Mg4GeO5 (C2/m) | ML-r²SCAN+U | heat of formation: -2.61 eV per atom
K₆Np₂Bi₄Te₁₃ (potassium neptunium bismuth telluride) (P6₃/m, hexagonal) | ML-r²SCAN+rVV10 | effective mass of electrons: 4.3 m₀
Ba₂BeO₃ (barium beryllium oxide) (Immm, orthorhombic), (001) facet, from the bulk band edges | ML-r2SCAN | E_vac − E_VBM: 2.86 eV
AgNiF₃ (silver nickel fluoride) (Pnma, orthorhombic) | ML-PBEsol+U (remark: without LO-TO splitting) | top zone-centre optical mode: 482 cm⁻¹
Sb3N (Pnma), (031) surface | ML-r2SCAN | WF: 4.28 eV
Al₃Pt–a-HfSiO₄ interface, with 7 O/nm² at the interface | ML-r2SCAN (remark: a learned potential made the glass; this method failed a lab check) | effective gate work function φ_m,eff: 3.87 eV
NbFe3O8 (Cm), Nb and Fe on each other's sites, charge: 0 | ML-r²SCAN+U | antisite pair formation energy (nearby sites): -0.04 eV
Rh₆CaS₈ (rhodium calcium sulfide) (R3̄, rhombohedral) | ML-r2SCAN | heat of formation: -0.76 eV per atom
SiGeMo4Se2O17 (P-1) | ML-r²SCAN+U (remark: without LO-TO splitting) | top zone-centre optical mode: 1055 cm⁻¹
a-Al–Hf–Ti–O (19 at.% Al, 13.5 at.% Hf, 4 at.% Ti and 63.5 at.% O) | ML-r²SCAN with HSE06's shift (remark: a learned potential made the glass; this method failed a lab check) | predicted Tauc optical gap: 4.32 eV
SrCrSeO6 (C2) | ML-HSE06 | predicted band gap: 2.84 eV
CdMgSe (18.75% Cd)/MgS heterojunction on ZnTe(001) | ML-HSE06+SOC (remark: this method failed a lab check) | valence band lineup (Cd₀.₁₈₇₅Mg₀.₈₁₂₅Se measured from MgS): 0.66 eV
MgSiO₃ (magnesium metasilicate) (C2/c, monoclinic), Li interstitial defect, growth conditions giving the lowest defect formation energy | ML-r²SCAN with HSE06 band edges (remark: further charges may be stable) | E_form (E_F at midgap): 0.37 eV
La₂Ru₂Cu₂N (lanthanum ruthenium copper nitride) (C2/m, monoclinic) | ML-r2SCAN | heat of formation: -0.42 eV per atom
largely disordered BeZn–a-HfO₂ interface | ML-r2SCAN (remark: a learned potential made the glass) | unrelaxed work of adhesion: 2.66 J/m2
BeLi₂Se₄Si (I4̄, tetragonal) | ML-r2SCAN | valence-band hole effective mass: 0.80 m₀